Surrogate-model predictions for materials that may not exist (not calculations)

[ML-r²SCAN] Pr2Nd4Ge6O21 in I-42d (remark: 4f levels left out): estimated band gap = 4.33 eV